Formula; Space group; Functional; Bulk modulus [GPa]
rhombohedral Hg2Rb2S3; R-3m; ML-r2SCAN+rVV10; 20.4